Within ML-r2SCAN+rVV10, the (21-31) surface plane of LaTcSn5Au5 (P-6, no. 174) is found to have an E_vac − EF of 4.33 eV.